Surrogate-model predictions

[ML-r2SCAN+rVV10] hexagonal Zr5Ge3 (0001)/tetragonal diplatinum silicide (101): work of separation W_sep = 3.41 J/m²
[ML-r2SCAN+rVV10] rhombohedral RbTmS2 (0001)/hexagonal beryllium oxide (10-10): work of separation W_sep = 0.23 J/m²
[ML-r2SCAN+rVV10] orthorhombic zirconium monosilicide (010)/B2 PrCd (110): work of separation W_sep = 2.15 J/m²
[ML-r2SCAN+rVV10] I41/amd WB(112) on C2/m MgV2O6(001) (remark: this method failed a lab check: work of separation): work of separation W_sep = 1.08 J/m²
[ML-r2SCAN+rVV10] Pbcn Mo2C(010) on Pm-3m Fe4N(111): work of separation W_sep = 4.84 J/m²
[ML-r2SCAN+rVV10] orthorhombic titanium digermanide (111)/marcasite-type nickel diantimonide (010): work of separation W_sep = 1.49 J/m²
[ML-r2SCAN+rVV10] trigonal SrMg2Sb2 (10-11)/foordite tin niobate (001): work of separation W_sep = 1.07 J/m²
[ML-r2SCAN+rVV10] CsCl-type YAg (111)/trigonal calcium iodide (0001) (remark: this method failed a lab check: work of separation): work of separation W_sep = 0.32 J/m²
[ML-r2SCAN+rVV10] cubic TbHg (110)/hexagonal Nb5N6 (0001): work of separation W_sep = 2.57 J/m²
[ML-r2SCAN+rVV10] orthorhombic FeAl3Si2 (001)/tetragonal ditantalum boride (001): work of separation W_sep = 4.33 J/m²
[ML-r2SCAN+rVV10] face-centered cubic gold (110)/face-centered cubic platinum (100): work of separation W_sep = 3.25 J/m²
[ML-r2SCAN+rVV10] cubic magnesium sulfide (100)/orthorhombic gold(III) oxide (010): work of separation W_sep = 2.1 J/m²
[ML-r2SCAN+rVV10] tetragonal CuMnAs (001)/titanium dioxide (110) (P4_2/mnm) (remark: this method failed a lab check: work of separation): work of separation W_sep = 1.26 J/m²
[ML-r2SCAN+rVV10] C11b TaNi2 (110)/α-W (110): work of separation W_sep = 5.36 J/m²
[ML-r2SCAN+rVV10] C-type lutetium oxide (110)/orthorhombic magnesium orthosilicate (010): work of separation W_sep = 1.77 J/m²
[ML-r2SCAN+rVV10] hexagonal copper(II) sulfide (0001)/B2 PrHg (110): work of separation W_sep = 2.52 J/m²
[ML-r2SCAN+rVV10] B2 TmTl (110)/A15 tungsten (100): work of separation W_sep = 3.31 J/m²
[ML-r2SCAN+rVV10] Cu3Au-type VIr3 (100)/tetragonal barium calcium tungstate (001) (remark: this method failed a lab check: work of separation): work of separation W_sep = 1.76 J/m²
[ML-r2SCAN+rVV10] rutile-type iridium oxide (101)/tetragonal Ca4As2O (001) (remark: this method failed a lab check: work of separation): work of separation W_sep = 1.75 J/m²
[ML-r2SCAN+rVV10] P63/mmc AlTi4N3(0001) on P-3m1 Ta2C(10-10): work of separation W_sep = 7.46 J/m²
[ML-r2SCAN+rVV10] R-3m CuInO2(01-12) on I41/amd HfSiO4(100): work of separation W_sep = 1.45 J/m²
[ML-r2SCAN+rVV10] cubic rhodium silicide (100)/cubic Sc3InN (100): work of separation W_sep = 3.57 J/m²
[ML-r2SCAN+rVV10] face-centered cubic lead (100)/tetragonal niobium arsenide (001): work of separation W_sep = 2.56 J/m²
[ML-r2SCAN+rVV10] α-Ta (110)/titanium dioxide (112) (I4_1/amd) (remark: this method failed a lab check: work of separation): work of separation W_sep = 2.61 J/m²
[ML-r2SCAN+rVV10] P63/mmc CuS(0001) on R-3m B13C2(0001): work of separation W_sep = 2.56 J/m²
[ML-r2SCAN+rVV10] P63/mmc Dy(0001) on P6222 TaGe2(0001): work of separation W_sep = 3.16 J/m²
[ML-r2SCAN+rVV10] cubic tantalum nitride (100)/body-centered cubic potassium (110): work of separation W_sep = 0.49 J/m²
[ML-r2SCAN+rVV10] Pm-3m ZrRh3(100) on Pna21 BiInO3(110) (remark: this method failed a lab check: work of separation): work of separation W_sep = 1.66 J/m²
[ML-r2SCAN+rVV10] spinel magnesium scandium sulfide (110)/cubic boron nitride (110): work of separation W_sep = 0.56 J/m²
[ML-r2SCAN+rVV10] cubic sodium bromide (100)/orthorhombic Sr2PdO3 (001): work of separation W_sep = 0.59 J/m²
[ML-r2SCAN+rVV10] chromium (110) deposited on tantalum disilicide (11−21) (C40 structure) (remark: this method has passed no lab check, and failed one on pairs that react): work of separation W_sep = 4.24 J/m²
[ML-r2SCAN+rVV10] orthorhombic Pt2Ge3 (100)/rutile-type ruthenium dioxide (100): work of separation W_sep = 2.07 J/m²